Estimates for ideal, clean interfaces

At the ML-r2SCAN+rVV10 level, TaS₂(0001)/ScAlN₂(110) [wurtzite (10-10)] (remark: this method failed a lab check: work of separation) shows a work of separation per unit area of 0.84 J/m2. According to ML-r2SCAN+rVV10, P4/mbm Ta3B2(110) on P-6m2 MoC(11-20) has a work of separation per unit area of 4.89 J/m2. According to ML-r2SCAN+rVV10, Ti₃Al(0001)/Ba₂CaWO₆(101) (remark: this method failed a lab check: work of separation) has a work of separation per unit area of 1.65 J/m2. According to ML-r2SCAN+rVV10, Co₂MnAl(100)/GaP(100) (remark: this method failed a lab check: work of separation) has a work of separation per unit area of 3.13 J/m2.